Estimates for ideal, clean interfaces

ML-r2SCAN+rVV10 predicts that the Gd2BiO2(001)/Yb(100) interface has a work of separation of 2.54 J/m².
ML-r2SCAN+rVV10 predicts that C2/m TaSb2(10-1) on Im-3m Na(110) has a work of separation of 1.19 J/m².
ML-r2SCAN+rVV10 predicts that the VN(100)/PdCoO2(01-15) interface has a work of separation of 2.19 J/m².
ML-r2SCAN+rVV10 predicts that I4/mcm W2B(001) on Cmcm Sr3Sn2O7(100) (remark: this method failed a lab check: work of separation) has a work of separation of 1.66 J/m².
ML-r2SCAN+rVV10 gives the ThSe(100)/tetragonal BaTiO3(110) interface (remark: this method failed a lab check: work of separation) a work of separation of 1.6 J/m².
ML-r2SCAN+rVV10 predicts that the PdCoO2(0001)/SiO2(101) [P41212] interface (remark: this method failed a lab check: work of separation) has a work of separation of 2.77 J/m².
ML-r2SCAN+rVV10 gives the KYS2(10-14)/Te(10-10) interface a work of separation of 0.37 J/m².
ML-r2SCAN+rVV10 predicts that the ScPtSb(110)/Sr3BiN(110) interface has a work of separation of 0.85 J/m².
ML-r2SCAN+rVV10 gives the NiGe(101)/Pd(110) interface a work of separation of 3.91 J/m².
ML-r2SCAN+rVV10 gives Pm-3m HfRu(100) on Fm-3m PbSe(111) (remark: this method failed a lab check: work of separation) a work of separation of 2.6 J/m².
ML-r2SCAN+rVV10 gives the TbMg(100)/SrNb2O6(010) interface (remark: this method failed a lab check: work of separation) a work of separation of 2.53 J/m².
ML-r2SCAN+rVV10 predicts that the ErAs(100)/LaLuO3(001) interface (remark: this method failed a lab check: work of separation) has a work of separation of 1.17 J/m².
ML-r2SCAN+rVV10 gives R-3m GeSb2Te4(0001) on R-3m Sr3V2O8(0001) a work of separation of 0.31 J/m².
ML-r2SCAN+rVV10 predicts that the Nb(100)/BiCuS2(001) interface (remark: this method failed a lab check: work of separation) has a work of separation of 3.79 J/m².
ML-r2SCAN+rVV10 predicts that the Zn(0001)/GeO2(101) (rutile type) interface (remark: this method failed a lab check: a work of adhesion's change between two substrates) has a work of separation of 1.03 J/m².
ML-r2SCAN+rVV10 predicts that the K(111)/MgCu2(111) interface has a work of separation of 1.14 J/m².
ML-r2SCAN+rVV10 predicts that the Hf5Te4(110)/Au(100) interface has a work of separation of 1.86 J/m².
ML-r2SCAN+rVV10 predicts that the YCu5(0001)/LuPd(111) interface has a work of separation of 3.38 J/m².
ML-r2SCAN+rVV10 predicts that the ZnSe(110)/NaCl(110) interface has a work of separation of 0.67 J/m².
ML-r2SCAN+rVV10 gives the MgO2H2(0001)/SrO(100) interface a work of separation of 0.92 J/m².
ML-r2SCAN+rVV10 predicts that the Pd2B(101)/Ti(0001) interface has a work of separation of 4.67 J/m².
ML-r2SCAN+rVV10 gives the NiS(02-21)/Hf5Ge3(10-10) interface a work of separation of 3.59 J/m².
ML-r2SCAN+rVV10 gives the Pt2B(0001)/ZnSiO3(100) interface (remark: this method failed a lab check: work of separation) a work of separation of 1.68 J/m².
ML-r2SCAN+rVV10 gives the Tc(10-11)/RuAl(111) interface a work of separation of 5.24 J/m².